Estimates, from a fitted model

# ML-estimated static dielectric constant ε_s; ML-estimated heat of formation [eV/atom]; ML-estimated Debye temperature Θ_D [K]
Ti0.41Sn0.59PbO3 | 718 -1.98 310
ClCoO | 6.2 -1.01 290
MnGeAs2 (manganese germanium diarsenide) | 16 -0.18 270
CaP2PdO8 | 8 -2.24 460
K5Co3F11 | 6.6 -2.72 380
NdHfTaO6 | 29 -3.59 420
ScAlSe3 | 12 -1.50 240
K4CuMo3O12 | 8 -2.05 290
LaBiO3 (R-3c) | 41 -2.49 260
RbLiSe | 8 -1.38 220
Ca2CuO2F2 | 11 -2.96 460
Cs4Cl2O | 8 -1.79 120
Ba2AlF7 | 9 -4.14 310
Yb3Hf4Sb3SO19 | 19 -2.96 360
SrHf0.41Ti0.59O3 (Pm-3m) | 100 -3.56 500
BaSi(BO3)2 | 8 -3.08 520
ErSiTaO6 | 17 -3.40 470
NdSr3Nb3O12 | 35 -3.28 430
CaPrO3 | 23 -3.36 420
Al4Co3O24P6 | 5.9 -2.63 550
TlGeBO4 | 11 -1.99 320
BaTa2Nd2O9 | 35 -3.47 380
Lu2Mg3CCl8 | 7.6 -2.06 240
La2SiCSe7 | 12 -1.12 200